{"compound": "In₂Cu₄AgSn", "space_group": "P3m1", "method": "ML-PBEsol+SOC", "electron-phonon resistivity at 300 K [μΩ cm]": 8.7}
{"compound": "ZnWO₄", "space_group": "P2/c", "system": "neutral tungsten monovacancy (V_{W}), in the tungsten-rich limit", "method": "ML-r²SCAN", "ΔEf [eV]": 14.07}
{"compound": "amorphous As12Te69S19", "method": "ML-r2SCAN with HSE06's shift", "remark": "a learned potential made the glass; this method failed a lab check", "estimated optical band gap (Tauc) [eV]": 0.60}
{"compound": "ML PdS₂ contacted by Zn (0001)", "method": "ML-r2SCAN+rVV10", "unrelaxed work of adhesion [J/m2]": 0.48}
{"compound": "ScTiTe₂Se", "space_group": "Pnma", "method": "ML-r²SCAN", "heat of formation [eV atom⁻¹]": -1.30}
{"compound": "K₃Bi", "space_group": "P3̄c1", "method": "ML-HSE", "estimated electronic band gap [eV]": 0.41}
{"compound": "CsF (100)/Cu₂CdGeSe₄ (001) junction", "method": "ML-r2SCAN+rVV10", "remark": "this method failed a lab check", "work of separation per unit area [J/m2]": 0.41}
{"compound": "ordered Cu₂Cd₀.₅Zn₀.₅P₈", "space_group": "P1̄", "method": "ML-r2SCAN+rVV10", "estimated electronic band gap [eV]": 1.01}
{"compound": "Li₂Mn₅F₁₂", "space_group": "I4/m", "method": "ML-HSE", "high-frequency dielectric constant": 2.22}
{"compound": "In₀.₆₈₇₅Al₀.₃₁₂₅As₀.₈₇₅Sb₀.₁₂₅/AlAs₀.₅Sb₀.₅ heterojunction, coherently strained to (001)-oriented InAs", "method": "ML-HSE06+SOC", "remark": "this method failed a lab check", "conduction-band edge of AlAs₀.₅Sb₀.₅ above that of In₀.₆₈₇₅Al₀.₃₁₂₅As₀.₈₇₅Sb₀.₁₂₅ [eV]": 0.69}
{"compound": "Ca2Ni7GaAs3", "space_group": "I-4m2", "system": "Ca migration by the vacancy mechanism, path: the easiest", "method": "ML-r2SCAN on a learned potential's paths", "barrier height for migration [eV]": 0.99}
{"compound": "InWF₆", "space_group": "Cm", "method": "ML-r²SCAN", "B0 [GPa]": 17.6}
{"compound": "Sr₂Pd₆Ti", "space_group": "Fm3̄m", "method": "ML-r²SCAN", "electron-phonon resistivity at 300 K [μΩ cm]": 15.5}
{"compound": "a-Zr₂₁Mo₄Si₁₀B₆₅ (at.%, 2.340 g/cm3)", "method": "ML-r2SCAN+rVV10", "remark": "a learned potential made the glass", "ΔEf [eV atom⁻¹]": -0.23}
{"compound": "TlHgCl₃", "space_group": "P2₁/m", "method": "ML-r2SCAN+rVV10", "electron effective mass m* [m_0]": 0.80}
{"compound": "Ca6Si3S2O2", "space_group": "Pmc21", "method": "ML-r²SCAN", "static dielectric constant ε0": 14.8}
{"compound": "Mg₂Ge(1 1 1) slab", "space_group": "Fm3̄m", "method": "ML-r²SCAN", "ionization potential (IP) [eV]": 3.33}
{"compound": "La₃PuCo₃F₂₁", "space_group": "P1̄", "method": "ML-r2SCAN+U", "effective mass of a hole (m*h) [m_0]": 41}
{"compound": "Ba₂Mg₂ZrN₄", "space_group": "P1̄", "method": "ML-r2SCAN+rVV10", "shear modulus μ [GPa]": 44.4}
{"compound": "Be₂CdSeS₂(1 1 0) slab", "space_group": "Cmc2₁", "method": "ML-r2SCAN+rVV10", "ionization potential (IP) [eV]": 6.52}
{"compound": "K4Mn3Br10", "space_group": "I4/mmm", "method": "ML-HSE", "estimated electronic band gap [eV]": 4.56}
{"compound": "Rb₂AgScBr₆", "space_group": "Fm3̄m", "method": "ML-r2SCAN+rVV10", "electron effective mass m* [m_0]": 2.9}
{"compound": "SrSi₂S₅", "space_group": "R3̄c", "method": "ML-r2SCAN+rVV10", "electron effective mass m* [m_0]": 1.31}
{"compound": "LiHF₂", "space_group": "R3̄m", "method": "ML-r²SCAN", "heat of formation [eV atom⁻¹]": -2.45}